Approximate values: calculated results with some random noise added.

Within the approximate r²SCAN+rVV10 with HSE06 band edges approximation, the valence offset (film less substrate) for chalcopyrite MgGeAs2(110) with a hexagonal BeO(10-10) overlayer takes the value about -3.80 eV.
The binding energy (positive if they attract) (C_Al(+2) + v_O(+2) → C_Al–v_O(+4)) that approximate r²SCAN assigns to the carbon-vacancy pair (CAl–VO) in alpha-aluminum(III) oxide (remark: a lower state of C_Al–v_O(+4) may be missing; C_Al–v_O(+4) may not be converged; C_Al–v_O can rearrange into a lower defect) is about 0.5 eV.
We report the approximate r²SCAN lowest energy found relative to the nearest pair (charge -2, 4.5 Å apart) for the silicon-vacancy pair (SiGa–VGa) in wurtzite gallium mononitride (P63mc) as about 0.3 eV.
As for vacancy-mediated tin diffusion on the titanium sublattice in rutile titanium(IV) oxide (charge state -4), the top of the highest hop in which the guest moves with approximate HSE06 comes out at 2.3 eV.
